Machine-learning estimates, not calculations

P-31m CaSb2O6(11-20) on I41/amd LuVO4(110)
functional: ML-r2SCAN+rVV10
work of separation: 1.66 J/m²

Sr2Ta2O7 (010)/Sr3Ti2O7 (001) junction
functional: ML-r2SCAN+rVV10
work of separation: 1.09 J/m²

Pm-3m HoRh(110) on P63/mmc Ru(0001)
functional: ML-r2SCAN+rVV10
work of separation: 3.8 J/m²

NiSb (10-11)/LaOCl (001) junction
functional: ML-r2SCAN+rVV10
remark: this method failed a lab check: work of separation
work of separation: 0.52 J/m²

SrPd2 (111)/Zn2PN3 (100) junction
functional: ML-r2SCAN+rVV10
remark: this method failed a lab check: work of separation
work of separation: 1.47 J/m²

Ti3AlC (100)/NaHF2 (01-12) junction
functional: ML-r2SCAN+rVV10
remark: this method failed a lab check: work of separation
work of separation: 0.75 J/m²

ErSb (100)/MgB4 (101) junction
functional: ML-r2SCAN+rVV10
remark: this method failed a lab check: work of separation
work of separation: 1.47 J/m²

Cmcm FeAl6(100) on Fm-3m ErSb(100)
functional: ML-r2SCAN+rVV10
work of separation: 1.36 J/m²

ZrSiS (001)/NbAs2 (20-1) junction
functional: ML-r2SCAN+rVV10
work of separation: 0.7 J/m²

rock-salt NbN (100)/BaHI (001) junction
functional: ML-r2SCAN+rVV10
remark: this method failed a lab check: work of separation
work of separation: 0.36 J/m²

TiAl (101) in contact with W2C (111)
functional: ML-r2SCAN+rVV10
remark: this method has passed no lab check, and failed one on pairs that react
work of separation: 3.81 J/m²

Immm Sr2PdO3(001) on I4/mmm Bi2O2Se(103)
functional: ML-r2SCAN+rVV10
work of separation: 0.64 J/m²

BaSiO3 (001)/InPS4 (100) junction
functional: ML-r2SCAN+rVV10
work of separation: 0.3 J/m²

RbDyO2 (10-11)/ZrGeTe4 (010) junction
functional: ML-r2SCAN+rVV10
work of separation: 0.54 J/m²

Au (111)/LaNi2 (100) junction
functional: ML-r2SCAN+rVV10
work of separation: 2.89 J/m²

Ti4O5 (001)/WB (001) junction
functional: ML-r2SCAN+rVV10
work of separation: 2.96 J/m²

hexagonal La (0001)/Ca (110) junction
functional: ML-r2SCAN+rVV10
work of separation: 1.3 J/m²

Pt3Ge (211)/Ta3AlC2 (0001) junction
functional: ML-r2SCAN+rVV10
work of separation: 4.99 J/m²

Pm-3m YZn(111) on P42/nmc HgI2(001)
functional: ML-r2SCAN+rVV10
remark: this method failed a lab check: work of separation
work of separation: 2.15 J/m²

Ag2SeO4 (011)/orthorhombic perovskite BaTiO3 (010) junction
functional: ML-r2SCAN+rVV10
work of separation: 1.32 J/m²

PdGe (011)/WC (10-11) junction
functional: ML-r2SCAN+rVV10
work of separation: 2.94 J/m²

Ho (10-11)/Tb (10-11) junction
functional: ML-r2SCAN+rVV10
work of separation: 2.4 J/m²

P4mm BaTiO3(110) on Fm-3m CrN(100)
functional: ML-r2SCAN+rVV10
work of separation: 1.37 J/m²

Ba3P4 (010)/Sn2S3 (001) junction
functional: ML-r2SCAN+rVV10
work of separation: 0.66 J/m²

HfMo2 (110)/ZrSi2 (021) junction
functional: ML-r2SCAN+rVV10
work of separation: 3.86 J/m²

Si (100)/LiBr (100) junction
functional: ML-r2SCAN+rVV10
work of separation: 0.35 J/m²

V3Sb (110)/MoSe2 (0001) junction
functional: ML-r2SCAN+rVV10
remark: this method failed a lab check: work of separation
work of separation: 1.99 J/m²

YAg (111)/PdSi (101) junction
functional: ML-r2SCAN+rVV10
work of separation: 2.46 J/m²

Sb2Se3 (100)/CdSnAs2 (100) junction
functional: ML-r2SCAN+rVV10
work of separation: 0.45 J/m²

K2Se3 (110)/rhombohedral CuAlO2 (01-12) junction
functional: ML-r2SCAN+rVV10
work of separation: 0.52 J/m²

P-6m2 LiPd(10-10) on R-3c LaCuO3(11-20)
functional: ML-r2SCAN+rVV10
work of separation: 2.43 J/m²

Pd20Te7 (01-12)/YP (100) junction
functional: ML-r2SCAN+rVV10
work of separation: 1.73 J/m²